Approximate values from a learned model for materials that may not exist

Li2NiSe2 (lithium nickel selenide) [Cmc2_1]
functional: ML-r2SCAN meta-GGA
largest longitudinal d: 5 pC/N

Mn-Co-Ni-Al compound MnCo2NiAl4 [R-3m]
functional: ML-r2SCAN meta-GGA
width of hyperbolic range: 0.00 eV

La2PtO4 [P4/ncc]
functional: ML-r2SCAN meta-GGA
Debye temperature of the mean phonon frequency: 537 K

Co10Ga5Hf6Ir4Zn3 [Pm]
functional: ML-r2SCAN meta-GGA
interband ε2 (5 eV): 12